Estimated by a model fitted to DFT

Calculations on As on Ti's site next to Ga on Ti's site in rutile TiO2 (P42/mnm) with ML-estimated HSE06 yield a complex binding energy for neutral defects (> 0 is attractive) of 2.71 eV.
Calculations on the As_Si–Br_Ge pair in zinc blende GeSi (an ordered alloy) with ML-predicted HSE06 yield a complex binding energy for (As_Si–Br_Ge)⁰ formed from As_Si¹⁺ + Br_Ge¹⁻ (> 0 is attractive) of 1.1 eV.